Output of a DFT surrogate:

[ML-DFT (r2SCAN)] KCaCl5 (space group Pnma) (remark: without LO-TO splitting): highest zone-center phonon frequency = 334 cm⁻¹
[ML-r²SCAN+rVV10] NiSiNb₂O₈ (010) surface (space group C2/c): ionization potential = 7.50 eV
[ML-evGW0] CaU₃Zn₂O₁₂ (space group P1): predicted band gap = 4.34 eV
[ML-r²SCAN+rVV10] rock salt-structured sodium chloride (001)–nickel(111) interface (remark: this method failed a lab check): work of separation = 0.47 J/m²
[ML-hybrid DFT (HSE06)] NiV₂O₆ (space group C2/c): electronic permittivity = 3.99
[ML-DFT (r2SCAN)] Pb2Ti5B4 (space group C2/m): predicted band gap = 0.00 eV
[ML-r²SCAN with HSE06 band edges] MgTiIrAl (space group F-43m), H in an interstitial position (Hᵢ) (remark: further charges may be stable): transition level above valence band (+1/0) = 1.34 eV
[ML-DFT (r2SCAN)] YHO (space group F-43m), temperature: 300: mean lattice thermal conductivity with one isotope of each element at 300 K by the Boltzmann equation in r2SCAN = 35 W/(m K)
[ML-r²SCAN with HSE06's shift] SiBON glass (34 at.% Si, 4.6 at.% B, 34.4 at.% O and 27 at.% N) (remark: a learned potential made the glass; this method failed a lab check): predicted Tauc gap = 5.16 eV
[ML-DFT (r2SCAN)] LiSc₃NbTe₈ (space group P6₃/mmc): formation energy = -1.06 eV per atom
[ML-DFT (r2SCAN)] BeGa (space group P4/mmm): mean linear thermal expansion at 300 K = 20.6 ppm/K
[ML-r²SCAN+rVV10 with HSE06 band edges] monoclinic strontium metasilicate (100) with a bcc tantalum(100) overlayer, lattice match 2 (remark: this method failed a lab check): electron barrier = 1.18 eV